Machine-learning estimates, not calculations

- CuAlTe$_{2}$(103) on hexagonal MoTe$_{2}$(0001): surrogate r2SCAN+rVV10 work of separation (WoS) 0.2 J/m²
- V(111) on FePt(100): surrogate r2SCAN+rVV10 work of separation (WoS) 6.11 J/m²
- Pb(001) on V-terminated SrVO$_{3}$(001): surrogate r2SCAN+rVV10 (remark: this method has passed no lab check, and failed one on pairs that react) interfacial cleavage energy 0.59 J/m²
- VIr$_{3}$(100) on Bi$_{2}$Al$_{4}$O$_{9}$(010): surrogate r2SCAN+rVV10 (remark: this method failed a lab check: work of separation) work of separation (WoS) 1.13 J/m²
- Ag(111) on Ni$_{3}$Ge(110): surrogate r2SCAN+rVV10 work of separation (WoS) 3.03 J/m²
- Sr$_{2}$Si(100) on rhombohedral Ga$_{2}$O$_{3}$(01-12): surrogate r2SCAN+rVV10 work of separation (WoS) 1.82 J/m²
- Co(0001) on MoB$_{2}$(10−14): surrogate r2SCAN+rVV10 (remark: this method has passed no lab check, and failed one on pairs that react) interfacial cleavage energy 3.96 J/m²
- Imm2 Cu2GeTe3(010) on P63/mmc Pt2Si3(0001): surrogate r2SCAN+rVV10 work of separation (WoS) 1.2 J/m²
- LaMg$_{2}$(111) on Tb(0001): surrogate r2SCAN+rVV10 work of separation (WoS) 2.03 J/m²
- HfSi$_{2}$(010) on Cr$_{3}$C$_{2}$(001): surrogate r2SCAN+rVV10 work of separation (WoS) 4.17 J/m²
- TiH$_{2}$(101) on TiN(100): surrogate r2SCAN+rVV10 work of separation (WoS) 1.45 J/m²
- Zn$_{2}$PN$_{3}$(100) on GdTaO$_{4}$(001): surrogate r2SCAN+rVV10 work of separation (WoS) 1.83 J/m²